# A fitted model's guesses for materials that may not exist (not first-principles results)

At the ML-HSEsol level, SrAl16Be7SnGe7Te32 in Cmm2 shows a predicted band-gap energy of 0.94 eV.